Calculated results with some random noise added

## La2O3, Cl_O with a neighbouring V_O carrying total charge +1, hexagonal
approximate r2SCAN results
remark: If the spin changes on the way, to 2 unpaired electrons, the barrier in r2SCAN could be as low as 2.40 eV; If the spin changes on the way, to 2 unpaired electrons, the barrier in HSE06 could be as low as 2.57 eV
hopping barrier for long-range diffusion (within the (0 0 1) plane): 2.23 eV